ML estimates for materials that may not exist.

Crystal	Functional	Remark	Separation work [J m⁻²]
tetragonal TaMoN(001) deposited on orthorhombic AuSn4(001)	ML-r2SCAN+rVV10	this method failed a lab check	1.22
rhombohedral Sb(0001) deposited on cubic CuS2(100)	ML-r2SCAN+rVV10	this method failed a lab check	0.45